Estimates for ideal, clean interfaces

Pna21 CdP2(100) on Pmc21 AlGaN2(100) [wurtzite (11-20)] by estimated r2SCAN+rVV10 → work per unit area to separate the interface into two free surfaces 1.02 J/m²
Fd-3m ScNi2(110) on F-43m BeS(110) by estimated r2SCAN+rVV10 (remark: this method failed a lab check: work of separation) → work per unit area to separate the interface into two free surfaces 1.81 J/m²
Ag(001) on B-ended MgB2(10−14) (aluminium diboride structure) by estimated r2SCAN+rVV10 (remark: this method has passed no lab check, and failed one on pairs that react) → reversible work per unit area to separate the interface into two free surfaces 1.79 J/m²
Mo2N(001) [I4_1/amd] on a Cu2CdSnTe4(001) [I-42m] substrate by estimated r2SCAN+rVV10 (remark: this method failed a lab check: work of separation) → work per unit area to separate the interface into two free surfaces 1.92 J/m²
P21/c Co2Al9(011) on P63/mmc Mg(10-11) by estimated r2SCAN+rVV10 → work per unit area to separate the interface into two free surfaces 1.88 J/m²
ZnAl2O4(111) [Fd-3m] on a Rb2Se(111) [Fm-3m] substrate by estimated r2SCAN+rVV10 → work per unit area to separate the interface into two free surfaces 1.78 J/m²
Pnma TiSi(001) on P-3m1 TiTe2(0001) by estimated r2SCAN+rVV10 → work per unit area to separate the interface into two free surfaces 1.14 J/m²
LiGa(110) [Fd-3m] on a LuPO4(100) [I4_1/amd] substrate by estimated r2SCAN+rVV10 (remark: this method failed a lab check: work of separation) → work per unit area to separate the interface into two free surfaces 1.04 J/m²
InBi(102) [P4/nmm] on a Ti2AlN(10-10) [P6_3/mmc] substrate by estimated r2SCAN+rVV10 → work per unit area to separate the interface into two free surfaces 1.37 J/m²
Co(111) [Fm-3m] on a Ta5B6(010) [Cmmm] substrate by estimated r2SCAN+rVV10 → work per unit area to separate the interface into two free surfaces 5.76 J/m²
P42/mnm MoO2(100) on C2/m Nb6C5(021) by estimated r2SCAN+rVV10 → work per unit area to separate the interface into two free surfaces 2.26 J/m²
Ca(111) [Fm-3m] on a K2O(111) [Fm-3m] substrate by estimated r2SCAN+rVV10 (remark: this method failed a lab check: work of separation) → work per unit area to separate the interface into two free surfaces 0.26 J/m²
Pb(100) [Fm-3m] on a Sr4As2O(001) [I4/mmm] substrate by estimated r2SCAN+rVV10 (remark: this method failed a lab check: work of separation) → work per unit area to separate the interface into two free surfaces 0.74 J/m²
ZrSi(010) [Cmcm] on a BaSe(100) [Fm-3m] substrate by estimated r2SCAN+rVV10 (remark: this method failed a lab check: work of separation) → work per unit area to separate the interface into two free surfaces 0.52 J/m²
Sr(0001) [P6_3/mmc] on a Tm(0001) [P6_3/mmc] substrate by estimated r2SCAN+rVV10 → work per unit area to separate the interface into two free surfaces 1.48 J/m²
AlB2(0001) [P6/mmm] on a ZnSiN2(100) [Pna2_1] substrate by estimated r2SCAN+rVV10 (remark: this method failed a lab check: work of separation) → work per unit area to separate the interface into two free surfaces 2.26 J/m²
I4/mmm ZrAl3(101) on P4/mmm CoPt(101) by estimated r2SCAN+rVV10 → work per unit area to separate the interface into two free surfaces 3.65 J/m²
CuS(0001) [P6_3/mmc] on an ErMg(110) [Pm-3m] substrate by estimated r2SCAN+rVV10 → work per unit area to separate the interface into two free surfaces 3.43 J/m²
Cr3C2(101) [Pnma] on a TaBO4(110) [I4_1/amd] substrate by estimated r2SCAN+rVV10 (remark: this method failed a lab check: work of separation) → work per unit area to separate the interface into two free surfaces 1.79 J/m²
PdHg(101) [P4/mmm] on a LaPb3(110) [Pm-3m] substrate by estimated r2SCAN+rVV10 → work per unit area to separate the interface into two free surfaces 1.82 J/m²
PtSn(10-11) [P6_3/mmc] on a Hf2Ge(101) [I4/mcm] substrate by estimated r2SCAN+rVV10 → work per unit area to separate the interface into two free surfaces 3.35 J/m²
Li2O(111)–Bi(0001) interface by estimated r2SCAN+rVV10 (remark: this method failed a lab check: a work of adhesion's change between two substrates) → reversible work per unit area to separate the interface into two free surfaces 0.27 J/m²
F-43m ZnTe(100) on F-43m YNiSb(100) by estimated r2SCAN+rVV10 → work per unit area to separate the interface into two free surfaces 1.42 J/m²
GaSe(0001) [P-6m2] on a MgO2H2(0001) [P-3m1] substrate by estimated r2SCAN+rVV10 → work per unit area to separate the interface into two free surfaces 0.22 J/m²